ML estimates for materials that may not exist (not first-principles results)

With ML-HSE06, we obtain for a-Ga4Ge36Te60 (remark: a learned potential made the glass) an estimated electronic band gap ignoring tail states of 1.22 eV.